Surrogate-model predictions

Sr3BiN (110)/ZnP2 (001) junction by ML-r2SCAN+rVV10 → work per unit area to separate the interface into two free surfaces 0.96 J m⁻²
I4/m Ti5Se4(100) on Pm-3m FeCo(110) by ML-r2SCAN+rVV10 → work per unit area to separate the interface into two free surfaces 2.31 J m⁻²
Cu (100)/BeP2 (11-1) junction by ML-r2SCAN+rVV10 (remark: this method failed a lab check: work of separation) → work per unit area to separate the interface into two free surfaces 1.91 J m⁻²
Im-3m V(110) on R-3m LiPb(10-11) by ML-r2SCAN+rVV10 → work per unit area to separate the interface into two free surfaces 2.38 J m⁻²
Ga2AsP (100) [zincblende (110)]/BaHfN2 (001) junction by ML-r2SCAN+rVV10 → work per unit area to separate the interface into two free surfaces 0.62 J m⁻²
P63/mmc ZrNi3(10-11) on R-3m Bi(01-12) by ML-r2SCAN+rVV10 → work per unit area to separate the interface into two free surfaces 2.65 J m⁻²
P3112 V6C5(0001) on Cmcm ZrSi2(010) by ML-r2SCAN+rVV10 → work per unit area to separate the interface into two free surfaces 4.44 J m⁻²
CuAu (101) deposited on TaN (10−10) (tungsten carbide structure) by ML-r2SCAN+rVV10 (remark: this method has passed no lab check, and failed one on pairs that react) → reversible work per unit area to separate the interface into two free surfaces 1.37 J m⁻²
I4/m Nb5Te4(110) on Fd-3m TiW(100) [bcc (100)] by ML-r2SCAN+rVV10 → work per unit area to separate the interface into two free surfaces 1.99 J m⁻²
Al (001) deposited on B-terminated MgB2 (10−14) (aluminium diboride structure) by ML-r2SCAN+rVV10 (remark: this method has passed no lab check, and failed one on pairs that react) → reversible work per unit area to separate the interface into two free surfaces 1.77 J m⁻²
Imma BaAg2(011) on P63/mmc Pt2B(0001) by ML-r2SCAN+rVV10 → work per unit area to separate the interface into two free surfaces 2.38 J m⁻²
MnPd (101)/ZrGeTe4 (010) junction by ML-r2SCAN+rVV10 (remark: this method failed a lab check: work of separation) → work per unit area to separate the interface into two free surfaces 1.31 J m⁻²
C2/m CoGe(001) on P21/m Ir4Si5(001) by ML-r2SCAN+rVV10 → work per unit area to separate the interface into two free surfaces 4 J m⁻²
Fm-3m GdSb(100) on P6/mmm LaGa2(10-12) by ML-r2SCAN+rVV10 → work per unit area to separate the interface into two free surfaces 1.81 J m⁻²
Fm-3m YB12(110) on I4/m Ti5Te4(100) by ML-r2SCAN+rVV10 → work per unit area to separate the interface into two free surfaces 1.19 J m⁻²
GaSb (110)/CuGaS2 (110) junction by ML-r2SCAN+rVV10 → work per unit area to separate the interface into two free surfaces 0.53 J m⁻²